Machine-learning estimates, not calculations

compound  symmetry  system  method  result
Si2N2O  Cmc21  1NN complex of Ba on the Si sublattice with C at a site normally held by O  ML-HSE06  pair binding energy (Ba_Si(-1) + C_O(0) → Ba_Si–C_O(-1)) 1.69 eV
rutile GeO2  -  B-on-Ge substitution and substitutional C on the Ge site side by side  estimated HSE06  binding energy (attraction positive) for B_Ge(-1) + C_Ge(0) → B_Ge–C_Ge(-1) 0.28 eV
wurtzite AlN  -  nearest-neighbour pair of interstitial Li and substitutional S on the N site  ML-HSE06  binding energy (positive if they attract) (between neutral defects) 1.13 eV
low quartz (SiO2)  -  C atom occupying a Si lattice site paired with a vanadium interstitial  ML-DFT-HSE06  binding energy Eb (energy released on pairing) for (C_Si-vanadium_i)[−1] from C_Si[0] + vanadium_i[−1] 2.49 eV